Estimates from a network trained on simulations for known or invented materials (not calculations).

[ML-r2SCAN] S2Si (space group P4_2/mnm), (0 0 1) surface: ionization potential (IP) = 6.14 eV
[ML-r²SCAN+rVV10] CrO7TiZr (space group R-3m): ΔE_f = -2.75 eV/atom
[an ML model of a dielectric-dependent hybrid + spin-orbit coupling] PbTiO3/CaZr0.25Ti0.75O3 on KTaO3(001) (remark: this method failed a lab check): conduction band offset (CaZr0.25Ti0.75O3 relative to PbTiO3) = 0.36 eV
[ML-r2SCAN] BGeN4Na3Yb (space group Pmc2_1), (0 1 0) surface, from the bulk band edges: ionization potential (IP) = 1.89 eV
[ML-r²SCAN+rVV10 with HSE06 band edges] monolayer PtS2 on VTe2 (remark: this method failed a lab check): barrier height Φ_Bn = 0.74 eV
[ML-r²SCAN+rVV10] Fm-3m InTe(100) on R-3m NaRhO2(10-14), fit 3 (remark: this method failed a lab check): interfacial work of separation = 0.90 J/m^2
[ML-r2SCAN] ScRu2SiC (space group Cmcm), (112) surface: specific surface energy = 1.84 J/m^2
[ML-r2SCAN] LiTaTe2 (space group P1), (0 0 1) surface: ionization potential (IP) = 2.93 eV